Machine-learning estimates, not calculations

P42/mnm MgH2(100) on P4mm BaTiO3(100) was studied in ML-estimated r²SCAN+rVV10, where its interfacial work of separation equals 1.04 J m-2.